Estimated by a model fitted to DFT

{"formula": "tetragonal STO", "sg": "I4/mcm", "case": "chromium–magnesium complex (Cr_i–Mg_Ti)", "xc": "ML-estimated HSE06 hybrid DFT", "remark": "shallow levels aren't counted", "charge-state transition level (-1/-2) referenced to the VBM [eV]": 3.3}
{"formula": "magnesia (MgO)", "sg": "Fm-3m", "case": "migration of the tin interstitial, rock-salt, neutral charge state", "xc": "ML-HSE06 hybrid DFT", "migration barrier [eV]": 0.56}
{"formula": "3C-SiC", "sg": "F-43m", "case": "Be on Si's site next to Zn on Si's site", "xc": "ML-predicted HSE06 hybrid DFT", "binding energy E_b (Fermi level in the middle of the gap, positive if bound) [eV]": -0.08}
{"formula": "ordered Hf0.5Zr0.5O2", "sg": "Pc", "case": "vacancy–strontium complex (V_Hf–Sr_Hf), ordered alloy phase", "xc": "ML-HSE06 hybrid DFT", "remark": "shallow levels aren't counted", "charge-state transition level (-4/-6) referenced to the VBM [eV]": 2.5}
{"formula": "diamond cubic silicon", "case": "copper–bismuth complex (Cu_i–Bi_Si)", "xc": "surrogate HSE06 hybrid DFT", "binding energy E_b (Fermi level in the middle of the gap, positive if bound) [eV]": -0.39}
{"formula": "low quartz (silicon dioxide)", "case": "sodium–phosphorus complex (Na_i–P_Si)", "xc": "surrogate HSE06 hybrid DFT", "binding energy E_b (neutral pair from neutral constituents, positive if bound) [eV]": 3.72}
{"formula": "baddeleyite-type hafnia", "case": "copper–carbon complex (Cu_i–C_Hf)", "xc": "surrogate HSE06 hybrid DFT", "binding energy E_b (neutral pair from neutral constituents, positive if bound) [eV]": 2.96}
{"formula": "α-aluminum oxide", "sg": "R-3c", "case": "aluminum–zinc complex (Al_i–Zn_Al)", "xc": "ML-estimated HSE06 hybrid DFT", "binding energy E_b (neutral pair from neutral constituents, positive if bound) [eV]": 8.08}
{"formula": "wurtzite AlN", "sg": "P63mc", "case": "B on Al's site next to interstitial Co", "xc": "estimated HSE06 hybrid DFT", "remark": "shallow levels aren't counted", "charge-state transition level (+3/+2) referenced to the VBM [eV]": 0.35}
{"formula": "monoclinic zirconium dioxide", "case": "carbon–barium complex (C_i–Ba_Zr)", "xc": "ML-HSE06 hybrid DFT", "remark": "shallow levels aren't counted", "charge-state transition level (+2/-1) referenced to the VBM [eV]": 3.22}
{"formula": "IGZO (InGaZnO4)", "sg": "P2/m", "case": "tungsten–hafnium complex (W_Zn–Hf_Zn), ordered alloy phase", "xc": "ML-predicted HSE06 hybrid DFT", "remark": "shallow levels aren't counted", "charge-state transition level (+3/+2) referenced to the VBM [eV]": 2.71}
{"formula": "zinc-blende indium(III) phosphide", "case": "vacancy–carbon complex (V_P–C_In)", "xc": "estimated HSE06 hybrid DFT", "binding energy E_b (neutral pair from neutral constituents, positive if bound) [eV]": 1.6}
{"formula": "HfSiO4", "sg": "I41/amd", "case": "Ge on Hf's site next to Sb on Hf's site", "xc": "ML-predicted HSE06 hybrid DFT", "binding energy E_b (Ge_Hf^{×} + Sb_Hf′ ⇌ (Ge_Hf-Sb_Hf)′, positive if bound) [eV]": 0.24}
{"formula": "beta-gallium(III) oxide", "sg": "C2/m", "case": "fluorine–calcium complex (F_i–Ca_Ga)", "xc": "surrogate HSE06 hybrid DFT", "remark": "shallow levels aren't counted", "charge-state transition level (0/-1) referenced to the VBM [eV]": 1.23}
{"formula": "aluminum arsenide (AlAs)", "sg": "F-43m", "case": "migration of the ruthenium interstitial, zinc-blende, 2+ charge state", "xc": "surrogate r2SCAN meta-GGA", "migration barrier [eV]": 1.46}
{"formula": "molybdenum (Mo)", "sg": "Im-3m", "case": "V_Mo-mediated Hf_Mo diffusion, bcc", "xc": "estimated r2SCAN meta-GGA", "migration barrier [eV]": 1.62}
{"formula": "diamond (carbon)", "case": "lithium–magnesium complex (Li_i–Mg_C)", "xc": "estimated HSE06 hybrid DFT", "remark": "shallow levels aren't counted", "charge-state transition level (0/-1) under the CBM [eV]": 3.19}
{"formula": "gallium(III) nitride (GaN)", "sg": "P63mc", "case": "migration of the copper interstitial, wurtzite, 2+ charge state", "xc": "estimated r2SCAN meta-GGA", "migration barrier [eV]": 0.89}
{"formula": "bixbyite indium(III) oxide", "case": "vacancy–arsenic complex (V_O–As_In)", "xc": "ML-HSE06 hybrid DFT", "binding energy E_b (As_In^{×} + V_O^{•} + e⁻ ⇌ (As_In-V_O)^{×}, positive if bound) [eV]": 1.09}
{"formula": "zinc-blende gallium antimonide", "sg": "F-43m", "case": "vacancy–lithium complex (V_Ga–Li_Ga)", "xc": "surrogate HSE06 hybrid DFT", "binding energy E_b (neutral pair from neutral constituents, positive if bound) [eV]": 0.37}
{"formula": "B4 zinc(II) oxide", "case": "yttrium–aluminum complex (Y_Zn–Al_Zn)", "xc": "surrogate HSE06 hybrid DFT", "binding energy E_b (Al_Zn^{•} + Y_Zn^{•} ⇌ (Al_Zn-Y_Zn)^{••}, positive if bound) [eV]": -0.42}
{"formula": "tantalum monocarbide (TaC)", "sg": "Fm-3m", "case": "V_C-mediated Sb_C diffusion, rock-salt", "xc": "ML-estimated r2SCAN meta-GGA", "migration barrier [eV]": 4.48}
{"formula": "cubic gallium(III) phosphide", "case": "yttrium–sulfur complex (Y_Ga–S_P)", "xc": "estimated HSE06 hybrid DFT", "binding energy E_b (neutral pair from neutral constituents, positive if bound) [eV]": 0.24}
{"formula": "diamond-cubic Ge", "sg": "Fd-3m", "case": "Mo on Ge's site next to interstitial Li", "xc": "surrogate HSE06 hybrid DFT", "remark": "shallow levels aren't counted", "charge-state transition level (+2/+1) referenced to the VBM [eV]": 0.08}
{"formula": "α-quartz germania", "sg": "P3121", "case": "carbon–aluminum complex (C_i–Al_Ge)", "xc": "ML-predicted HSE06 hybrid DFT", "binding energy E_b (Al_Ge′ + C_i^{×} ⇌ (Al_Ge-C_i)′, positive if bound) [eV]": 0.61}